Compound	Space group	Case	Method	Remark	Result
TaRhO4	Cmcm, #63	evaluated at temperature T = 300 K	ML-r²SCAN	-	median free path (heat carriers) 104 nm
Fr3Ba12Ga4Si3S26	Pna21	-	ML-r²SCAN	-	hole polaron binding 121 meV
KNbAs2O8	P-3m1, #164	-	ML-r2SCAN shifted to the HSE06 gap	-	onset of direct absorption at 10 per μm 4.78 eV
IrV2MnBaO9	P312, #149	-	ML-r2SCAN+U and HSE06	-	largest shear thickness coupling k2 1.3 %
tetragonal SrMoO4 (101)/orthorhombic Sc2Se3 (001) heterojunction	-	-	ML-r2SCAN+rVV10 with HSE06 band edges	-	conduction offset (film less substrate) 0.48 eV
BeZnTe2	Pna21, #33	evaluated at temperature T = 300 K	ML-r²SCAN	-	lattice thermal conductivity 14.9 W/(m K)
HfPb15O17	Pmm2, #25	-	ML-r2SCAN+rVV10 and r2SCAN	-	total infrared intensity 27014 km/mol
IrPd3La	Imma, #74	-	ML-r²SCAN	-	colour CIELAB (L*) 80.0
Y2PdRhBa8	P2/m, #10	-	ML-r²SCAN	-	resistivity times mean free path 56.0 ×10⁻¹⁶ Ω m²
Pd3Nb2Se8	Pbam, #55	Nb-site Gd (Gd_{Nb}), growth conditions giving the lowest defect formation energy	ML-r2SCAN with HSE06 band edges	further charges may be stable	formation energy with Fermi level at valence band top (charge -1) 2.75 eV
Ir12PdCr3	P4/mmm, #123	-	ML-r²SCAN	-	largest spin moment within a sphere 2.39 μB
Fm-3m TbAs(100) on Ia-3 Dy2O3(110)	-	-	ML-r2SCAN+rVV10	-	interface dipole 1.70 eV
Ba3Ca2Re3P12Ir6Os9	P4mm, #99	-	ML-BEEF-vdW	-	net magnetic moment 0.000 μB per atom
Co2SrBa2O6	R-3m, #166	-	ML-r2SCAN+U+rVV10 and HSE06	-	strongest infrared line 712 cm-1
Mg3Cu5	Cmmm	-	ML-r²SCAN	-	elastic constant (C33) 113 GPa
CdCaTe2	Pmn21, #31	-	ML-r2SCAN+rVV10	-	Young's modulus 21.5 GPa